Machine-learning estimates, not calculations

Formula & Space group & Case & Method & Remark & Result \\
\hline
4H-CSi & - & complex formed by Bi incorporated on the Si sublattice and the H interstitial & estimated HSE06 hybrid DFT & - & binding energy for neutral pair from neutral constituents (isolated defects minus complex) 2.42 eV \\
monoclinic HfO2 & P21/c & Ba on Hf's site next to La on Hf's site & ML-estimated HSE06 hybrid DFT & - & binding energy for Ba_{Hf} (q = +1) + La_{Hf} (q = 0) -> (Ba_{Hf}-La_{Hf}) (q = +1) (isolated defects minus complex) 0.46 eV \\
rutile GeO2 & P42/mnm & complex formed by Se incorporated on the O sublattice and the N interstitial & ML-estimated HSE06 hybrid DFT & shallow levels aren't counted & transition level (+5/+3) above Ev 0.03 eV \\
HfO4Si & I41/amd & complex formed by In incorporated on the Si sublattice and the vanadium interstitial & surrogate HSE06 hybrid DFT & - & binding energy for In_{Si} (q = -1) + vanadium_{i} (q = 0) -> (In_{Si}-vanadium_{i}) (q = -1) (isolated defects minus complex) 0.59 eV \\
tetragonal OSn & - & Sc diffusing interstitially, singly positive & ML-predicted r2SCAN meta-GGA & - & migration barrier 0.9 eV \\
hexagonal La2O3 & - & complex formed by As incorporated on the O sublattice and the H interstitial & ML-predicted HSE06 hybrid DFT & - & binding energy for neutral pair from neutral constituents (isolated defects minus complex) 3.32 eV \\
α-quartz O2Si & P3221 & complex formed by As incorporated on the Si sublattice and the Li interstitial & ML-HSE06 hybrid DFT & - & binding energy for neutral pair from neutral constituents (isolated defects minus complex) 4.89 eV \\
cubic InP & F-43m & complex formed by Se incorporated on the P sublattice and Zr incorporated on the In sublattice & ML-estimated HSE06 hybrid DFT & - & binding energy for Se_{P} (q = +1) + Zr_{In} (q = +1) + 2 e⁻ -> (Se_{P}-Zr_{In}) (q = 0) (isolated defects minus complex) -0.38 eV \\
bixbyite In2O3 & - & Ge diffusing interstitially, doubly positive & ML-predicted HSE06 hybrid DFT & - & migration barrier 1.31 eV \\
alpha-Al2O3 & - & complex formed by F incorporated on the O sublattice and Sr incorporated on the Al sublattice & ML-HSE06 hybrid DFT & - & binding energy for F_{O} (q = -1) + Sr_{Al} (q = -1) -> (F_{O}-Sr_{Al}) (q = -2) (isolated defects minus complex) 0.94 eV \\
monoclinic O2Zr & - & complex formed by Ti incorporated on the Zr sublattice and W incorporated on the Zr sublattice & ML-HSE06 hybrid DFT & shallow levels aren't counted & double acceptor level (-1/-2) above Ev 4.93 eV \\
c-BN & - & complex formed by Li incorporated on the B sublattice and Sr incorporated on the B sublattice & ML-predicted HSE06 hybrid DFT & shallow levels aren't counted & triple acceptor level (-2/-3) above Ev 3.61 eV \\